Machine-learning estimates for materials that may not exist.

amorphous Y38As34Zn28 oxide; ML-DFT-HSE06 (remark: a learned potential made the glass); predicted band gap (tail states included) 4.62 eV
amorphous Y–Si–Ti–O–N (26.8 at.% Y, 10.5 at.% Si, 1.6 at.% Ti, 55.1 at.% O and 6.1 at.% N); ML-DFT-r2SCAN (remark: a learned potential made the glass); predicted band gap (tail states included) 3.33 eV
amorphous Al54Sc23La20Si3 oxide; ML-DFT-r2SCAN (remark: a learned potential made the glass); predicted band gap (tail states included) 4.17 eV
amorphous La–Si–O–N (23.9 at.% La, 15.3 at.% Si, 49.9 at.% O and 11 at.% N); ML-DFT-r2SCAN (remark: a learned potential made the glass); predicted band gap (tail states included) 3.38 eV